# Predictions of a model fitted to DFT for materials that may not exist (not simulated directly)

With ML-r²SCAN, we obtain for Tb3ZrAl9Co3Cu6 (F-43m) a phonon-limited resistivity at 300 K of 55 μΩ cm. With ML-r²SCAN, we obtain for Pr3Tl2InIr3 (Cmme) a phonon-limited resistivity at 300 K of 85 μΩ cm. Calculations on CaPtAs2 (Cmcm) with ML-PBEsol + spin-orbit coupling yield a phonon-limited resistivity at 300 K of 40.6 μΩ cm. Calculations on Li5Ag12AsRu3 (Pmma) with ML-r²SCAN yield a phonon-limited resistivity at 300 K of 20.2 μΩ cm. With ML-r²SCAN, we obtain for Sc3WN4 (R-3m) a phonon-limited resistivity at 300 K of 49 μΩ cm. Calculations on TaMoN (P4/nmm) with ML-PBEsol + spin-orbit coupling yield a phonon-limited resistivity at 300 K of 11.8 μΩ cm. With ML-PBEsol + spin-orbit coupling, we obtain for Zr2TiSi6 (Cmcm) a phonon-limited resistivity at 300 K of 22.0 μΩ cm. Calculations on Y8Ga7Pd8W (Pnma) with ML-r²SCAN yield a phonon-limited resistivity at 300 K of 109 μΩ cm. With ML-PBEsol + spin-orbit coupling, we obtain for Th2MgNi2B2Au (R3m) a phonon-limited resistivity at 300 K of 52 μΩ cm. Calculations on Ca2AgGeSi2 (Fmmm) with ML-r²SCAN yield a phonon-limited resistivity at 300 K of 51 μΩ cm. With ML-r²SCAN, we obtain for Ti7Cd3S4 (R-3m) a phonon-limited resistivity at 300 K of 76 μΩ cm. With ML-r²SCAN, we obtain for MgAs2 (C2/m) a phonon-limited resistivity at 300 K of 51 μΩ cm. With ML-PBEsol, we obtain for L10 TaIr a phonon-limited resistivity at 300 K of 11.8 μΩ cm. Calculations on BaAg4 (I4/mmm) with ML-r²SCAN yield a phonon-limited resistivity at 300 K of 16.3 μΩ cm. Calculations on LaPd2O4 (I41/a) with ML-r²SCAN yield a phonon-limited resistivity at 300 K of 54 μΩ cm. Calculations on ZrTi2Al4 (I4/mmm) with ML-PBEsol yield a phonon-limited resistivity at 300 K of 32.8 μΩ cm.